Within ML-r2SCAN0, Y3ScO6 (space group Ia-3) is found to have a static k value of 13.2.
a ZrIr2 contact on AlAs(001) was studied in ML-r2SCAN with HSE06 band edges (remark: this method failed a lab check), where its electron injection barrier equals 0.71 eV.